{"formula": "cubic Sc3CrC", "sg": "Pm-3m", "case": "(310) facet", "xc": "ML-r2SCAN", "work function [eV]": 3.15}
{"formula": "LaLuO3/BaZrO3 interface on SrHf0.5Sn0.5O3(001)", "xc": "an ML model of a dielectric-dependent hybrid + SOC", "remark": "this method failed a lab check", "electron barrier from the first layer into the second [eV]": -2.17}
{"formula": "tetragonal La2ScGe3Os6Rh3", "sg": "I4mm", "xc": "ML-r2SCAN", "bulk modulus [GPa]": 178}
{"formula": "triclinic C9H14N4O", "sg": "P-1", "xc": "ML-r2SCAN and r2SCAN+rVV10", "electronic permittivity": 2.73}
{"formula": "PbZrO3/YInO3 interface on Ba0.5Ca0.5Hf0.25Sn0.75O3(001)", "xc": "an ML model of a dielectric-dependent hybrid + SOC", "remark": "this method failed a lab check", "electron barrier from the first layer into the second [eV]": 0.81}
{"formula": "YGe/InP(110) Schottky contact", "xc": "ML-r2SCAN", "interface energy [J/m²]": -0.45}
{"formula": "monoclinic La3ONS2", "sg": "C2/m", "case": "at T = 300 K", "xc": "ML-r2SCAN", "isotopically pure lattice thermal conductivity [W/(m K)]": 4.4}
{"formula": "monoclinic Sc6Cu2O", "sg": "P21/c", "xc": "ML-r2SCAN+rVV10", "estimated band gap [eV]": 0.00}
{"formula": "cubic TiSiO4", "sg": "F-43m", "case": "Nb atom occupying a Ti lattice site (NbTi), growth conditions most conducive to defect formation", "xc": "ML-r2SCAN with HSE06 band edges", "remark": "further charges may be stable", "formation energy with Fermi level in mid gap [eV]": 0.38}
{"formula": "triclinic Ca3Sc4Al2Sn3N12", "sg": "P-1", "xc": "ML-r2SCAN, without spin-orbit coupling, averaged at 300 K", "mean hole mass [mₑ]": 1.35}
{"formula": "KTaO3/CaZrO3 interface on LaScO3(001)", "xc": "an ML model of a dielectric-dependent hybrid + SOC", "remark": "this method failed a lab check", "hole barrier from the first layer into the second [eV]": 0.42}
{"formula": "HfPt3/BAs(110) Schottky contact", "xc": "ML-r2SCAN", "interface energy [J/m²]": 1.68}